Properties predicted by machine learning for possibly hypothetical materials (not calculations).

ML-r2SCAN run on Li₃CaHfN₃ [#148] finished: effective mass of electrons = 0.91 m₀
ML-HSE06 with spin-orbit coupling where it matters, over all directions run on HfGe2S4 [Pbam], carriers: electrons finished: effective mass of electrons = 0.58 m₀
ML-r2SCAN run on RhSnF₇ [#8] finished: effective mass of electrons = 2.26 m₀
ML-r2SCAN run on CsZrCuSi₂Se₇ [#63] finished: effective mass of electrons = 1.11 m₀
ML-r2SCAN+rVV10 run on Na₂PtSnSe₄ [#10] finished: effective mass of electrons = 0.37 m₀
ML-HSE06 with spin-orbit coupling where it matters, over all directions run on CuMnIO₆ [#102] finished: effective mass of electrons = 1.36 m₀
ML-r2SCAN+rVV10 run on Li₂TeO₄ (lithium tellurate) [#14] finished: effective mass of electrons = 0.61 m₀
ML-r2SCAN run on CoWTeO6 [P21212] finished: effective mass of electrons = 1.87 m₀
ML-r2SCAN+U run on Mn₄VIn₂F₁₅ [#139] finished: effective mass of electrons = 1.78 m₀
ML-r2SCAN run on SrMg₃₀ZnO₃₂ [#123] finished: effective mass of electrons = 0.38 m₀
ML-r2SCAN+U run on SrInAlF₆ [#163] finished: effective mass of electrons = 0.80 m₀
ML-r2SCAN run on Cs₃Rb₁₂Ti₃ReO₁₇ [#63] finished: effective mass of electrons = 3.8 m₀
ML-r2SCAN run on GeRhF₆ [#163] finished: effective mass of electrons = 7.4 m₀
ML-r2SCAN+rVV10 run on CaCl2F8 [P4/mcc] finished: effective mass of electrons = 1.60 m₀
ML-r2SCAN run on Cs3Na3Ac4La2F24 [P-1] finished: effective mass of electrons = 4.9 m₀
ML-r2SCAN run on KCr₃Se₃ [#176] finished: effective mass of electrons = 1.01 m₀